Rough figures, taken from calculations and perturbed at random.

Within the approximate PBE0 approximation, the pair binding energy for V(O)⁺ + V(Si)⁴⁻ ⇌ (V(O)–V(Si))³⁻ (> 0 is attractive) for a vacancy of O next to a vacancy of Si in HfSiO4 (I41/amd) (remark: v_O–v_Si can rearrange into a lower defect; v_Si(-4) may not be converged; v_Si can rearrange into a lower defect) takes the value about 3.3 eV.
In this work, the pair binding energy for Cd(Ga)⁰ + Zn(Ga)⁰ ⇌ (Cd(Ga)–Zn(Ga))⁰ (> 0 is attractive) for Cd on Ga's site next to Zn on Ga's site in wurtzite GaN (P63mc) at the approximate r²SCAN level is 0.34 eV.
With the approximate HSE06 functional, the pair binding energy for Mg(Si)²⁻ + N(O)⁻ ⇌ (Mg(Si)–N(O))³⁻ (> 0 is attractive) for the Mg-N pair (Mg(Si)–N(O)) in quartz (SiO₂) (No. 154) (remark: Mg_Si–N_O(-3) may not be converged; Mg_Si–N_O can rearrange into a lower defect) works out to -1.97 eV.
In approximate HSE06, the pair binding energy for p-type limit, E_F = E_v (> 0 is attractive) associated with the Si-Sn pair (Si(Ga)–Sn(In)) in InGaZnO₄ (No. 10, ordered alloy structure) is about 0.0 eV.
The approximate HSE06 functional places the pair binding energy for La(Sr)⁺ + V(Sr)⁰ ⇌ (La(Sr)–V(Sr))⁺ (> 0 is attractive) for the La-vacancy pair (La(Sr)–V(Sr)) in tetragonal SrTiO₃ (remark: sensitive to the host's soft mode; the perfect host can distort, which the reference lacks; La_Sr–v_Sr(+1) has rearranged away from the named sites; the host may rearrange around La_Sr–v_Sr(+1); the host may rearrange around v_Sr(0)) at about 0.45 eV.
Density functional theory with approximate r²SCAN puts the pair binding energy for C(O)⁶⁺ + Zn(In)⁻ ⇌ (C(O)–Zn(In))⁵⁺ (> 0 is attractive) for the C-Zn pair (C(O)–Zn(In)) in bixbyite In₂O₃ (No. 206) (remark: C_O–Zn_In(+5) may not be converged; C_O(+6) may not be converged) at about 3.84 eV.
Approximate PBE0 predicts the pair binding energy for Sb(Ge)⁺ + V(Ge)⁴⁻ ⇌ (Sb(Ge)–V(Ge))³⁻ (> 0 is attractive) for Sb on Ge's site next to a vacancy of Ge in rutile GeO2 (P42/mnm) (remark: v_Ge(-4) may not be converged; v_Ge can rearrange into a lower defect) to be 2.04 eV.
For a system consisting of S on P's site next to S on P's site in zinc-blende GaP (F-43m) (remark: the host may rearrange around S_P–S_P(0)), the approximate HSE06 pair binding energy for S(P)⁺ + S(P)⁺ + 2 e⁻ ⇌ (S(P)–S(P))⁰ (> 0 is attractive) is 0.57 eV.
